Q: What does ML-r²SCAN give for Th₂NbGe₂ (space group P4/mbm)?
A: The position of the lowest plasmon resonance is 16 eV.